Estimates for ideal, clean interfaces

formula  theory  remark  work of separation [J/m²]
Fe(110) grown on MnF2(101)  surrogate r2SCAN+rVV10  this method failed a lab check: work of separation  1.16
Fddd TiSi2(010) on P63/mmc GaS(0001)  surrogate r2SCAN+rVV10  this method failed a lab check: work of separation  0.34
Cd(10-10) grown on monoclinic Al2O3(100)  surrogate r2SCAN+rVV10  this method failed a lab check: work of separation  0.44
SiGe(110) grown on Mg3Sb2(0001)  surrogate r2SCAN+rVV10  -  1.14
IrSi(010) grown on TiC(100)  surrogate r2SCAN+rVV10  -  2.74
Ti8C5(01-12) grown on Ta(100)  surrogate r2SCAN+rVV10  -  3.28
NiSi(111) grown on SrGa4(112)  surrogate r2SCAN+rVV10  -  2.26
LiPb(01-12) grown on Ir3Ge7(110)  surrogate r2SCAN+rVV10  -  1.59
Ni(111) on a HfC(110) (rock salt structure) substrate  surrogate r2SCAN+rVV10  this method has passed no lab check, and failed one on pairs that react  4.6
YSi(010) grown on KLaS2(0001)  surrogate r2SCAN+rVV10  this method failed a lab check: work of separation  0.28
Ti6O(0001) grown on LaB6(111)  surrogate r2SCAN+rVV10  -  4.05
PtS2(0001) grown on Mg2Ge(110)  surrogate r2SCAN+rVV10  -  0.75
ScPt3(110) grown on NbIr3(100)  surrogate r2SCAN+rVV10  -  5.09
RuAl(110) grown on PtGeSe(010)  surrogate r2SCAN+rVV10  this method failed a lab check: work of separation  1.93
Ba2Nb5O9(001) grown on RbAlF4(001)  surrogate r2SCAN+rVV10  this method failed a lab check: work of separation  0.26
Au(110) grown on BaCu2S2(100)  surrogate r2SCAN+rVV10  this method failed a lab check: work of separation  1.78